# Properties predicted by machine learning for materials that may not exist

| Crystal | Space group | Functional | Largest sphere-integrated spin magnetisation [μB] |
|---|---|---|---|
| SrVIrP2 | I-4m2 | ML-DFT (r2SCAN) | 1.4 |
| Mn2PdGe | Imm2 | ML-DFT (r2SCAN) | 3.9 |
| Pa10Cr2W3S40 | Cm | ML-r2SCAN+U+rVV10 | 2.6 |
| MnSe₃ | Cm | ML-DFT (r2SCAN) | 3.4 |
| VGdRbO₅ | P2₁/c | ML-r2SCAN+U | 6.9 |
| GaPdV₆ | Pm-3 | ML-DFT (r2SCAN) | 0.9 |
| FeZnC | R3m | ML-DFT (r2SCAN) | 1.8 |
| Co₃SbF₁₂ | Im-3m | ML-DFT (r2SCAN) | 2.8 |
| Ti3Al3CrGa2C6 | P31m | ML-DFT (r2SCAN) | 1.7 |
| ordered Sr₀.₅Ca₁.₅FeIrN₂ | Pm | ML-DFT (r2SCAN) | 2.3 |
| Co2ZnMg | P4/mmm | ML-DFT (r2SCAN) | 1.8 |
| Mn₂N₈Al | C2/m | ML-DFT (r2SCAN) | 3.2 |
| Ti₁₀Nb₅Cr₃B₁₂Ru₃₀ | Pmmn | ML-DFT (r2SCAN) | 2.2 |
| FeAuAl | P-1 | ML-DFT (r2SCAN) | 2.8 |
| CuFeTiP₃O₁₂ | R3c | ML-r2SCAN+U | 4.0 |
| AuMn6AlGe5 | P-6m2 | ML-DFT (r2SCAN) | 3.2 |
| Hf4IrPt3 | Pmm2 | ML-DFT (r2SCAN) | 0.2 |
| Mn₂K₃S₄ | C2/c | ML-r2SCAN+rVV10 | 4.0 |
| Ni₂UAs₂ | I4/mmm | ML-DFT (r2SCAN) | 2.5 |
| V₉S₈ | P6₃cm | ML-DFT (r2SCAN) | 1.7 |
| Fe₉Ta₆ScB₁₂C₄ | Cmcm | ML-DFT (r2SCAN) | 2.0 |
| Sc2FeIr2 | Immm | ML-DFT (r2SCAN) | 3.0 |
| Ba3Ca10Ga3Fe3 | C2/m | ML-DFT (r2SCAN) | 2.6 |
| CoRh2Se4 | P21 | ML-DFT (r2SCAN) | 1.9 |
| Sr3In2NiRh2O10 | Pmmn | ML-DFT (r2SCAN) | 1.6 |
| GaCu₈Zr₃ | P3m1 | ML-DFT (r2SCAN) | 0.5 |
| ZnLiFe₄N₂ | Amm2 | ML-DFT (r2SCAN) | 2.5 |
| Ru₂VB | P2₁/m | ML-DFT (r2SCAN) | 0.4 |
| VTi₂Ta | P4/mmm | ML-DFT (r2SCAN) | 1.9 |
| Ni₆CuZnCeCa₈ | C2/m | ML-DFT (r2SCAN) | 0.7 |
| Al2CoRu | P4/mmm | ML-DFT (r2SCAN) | 0.6 |
| OsCr₂RbO₆ | P6₃22 | ML-r2SCAN+U | 2.5 |